Estimates, from a fitted model

Columns: ML-estimated C12 [GPa]; ML-estimated total thermal conductivity [W/(cm K)]
Cs0.5K0.5F, 14.8 0.012
Ti6B5, 86 0.47
AgAsF6 (silver hexafluoroarsenate), 19.6 0.011
ZnCoNi, 126 0.42
In1.5Lu0.5O3, 118 0.09
HfN2, 159 0.24
Cu0.8Mn0.2Cl, 35.9 0.009
N3Sn, 54 0.14
Ag0.2Ni0.8, 125 0.9
Si3Sb2O9, 11.6 0.032
Dy2Zr2O7, 105 0.019
Rb4MgSb2Cl12, 12.3 0.0045
Cs3Na2I3Br2, 8.6 0.0045
WO (tungsten monoxide), 187 0.25
AgRu, 137 0.44
SeF6 (selenium hexafluoride), 3.35 0.015
Li2CaTa6O17, 99 0.024
TeF6 (tellurium hexafluoride), 4.23 0.019
PbMg0.54Nb0.46O3, 82 0.016
Co0.99Mn0.01O2H2, 57 0.071
Sc0.5Zr1.34F2.66, 53 0.029